Estimates, from a fitted model

ML-estimated modulus of compression [gigapascals]
LiHoSi$_2$Co$_2$ 103
Cl$_2$I$_3$InZn 12.7
CaMg(GeO3)2 107
ErBrO 44.9
Co$_3$Ga$_2$Al$_2$Si$_3$Se$_{15}$ 42.1
Pt$_3$Ni 256
Ti$_{0.6}$Hf$_{2.4}$GeC$_2$ 193
TaFeBa$_2$Se$_6$ 46.3